Estimates for ideal, clean interfaces

Within ML-predicted r2SCAN+rVV10, Pm-3m KMgF₃ (100)/I-4 ZnAl₂Se₄ (100) is found to have a work of separation of 0.21 J/m². a film of Ir (111) on NiSi (210) was studied in ML-predicted r2SCAN+rVV10 (remark: this method has passed no lab check, and failed one on pairs that react), where its work of separation equals 4.1 J/m². Within ML-predicted r2SCAN+rVV10, Pnnm CuSe₂ (001)/I4/mmm Sr₄As₂O (001) (remark: this method failed a lab check: work of separation) is found to have a work of separation of 1.26 J/m². Within ML-predicted r2SCAN+rVV10, Pnma SrNbO3(010) on Pnma CaZrO3(010) (remark: this method failed a lab check: work of separation) is found to have a work of separation of 2.74 J/m².